Surrogate-model predictions for known or invented materials

Task: estimate the ML-r2SCAN result for Mn2P3I (P3_221, trigonal).
Answer: vibrational free energy (298 K) -3 meV/atom

Task: estimate the ML-r2SCAN result for Dion–Jacobson RbLaNb2O7 (Imma, orthorhombic).
Answer: vibrational free energy (298 K) 23 meV/atom

Q: What does ML-r2SCAN give for Nd3Si2S8Br (P21/c)?
A: The vibrational free energy (298 K) is -5 meV/atom.

Task: estimate the ML-r2SCAN+rVV10 result for Pt2TbSe6 (C2/m, monoclinic).
Answer: vibrational free energy (298 K) -32 meV/atom

Q: What does ML-r2SCAN give for Sr4RhSbO8 (Cmmm, orthorhombic)?
A: The vibrational free energy (298 K) is 21 meV/atom.

Q: What does ML-r2SCAN give for Na4Al3Si3O12I (P-1, triclinic)?
A: The vibrational free energy (298 K) is 54 meV/atom.

Task: estimate the ML-r2SCAN result for RbTcO4 (I4_1/a, tetragonal).
Answer: vibrational free energy (298 K) 15 meV/atom

Task: estimate the ML-r2SCAN result for Ca3Zn3Se2O12 (Ia-3d, cubic).
Answer: vibrational free energy (298 K) 46 meV/atom